# Properties predicted by machine learning (not first-principles results)

We ran ML-r²SCAN+rVV10 on Ta2NiSe4 (space group P-3m1) and found that its formation energy from the elements is -0.7 eV/atom.
When titanium niobium lead lanthanum oxide glass (Ti0.4Nb0.21Pb0.2La0.19O1.81) is calculated with ML-r²SCAN+rVV10 (remark: a learned potential made the glass), the formation energy is -3.0 eV/atom.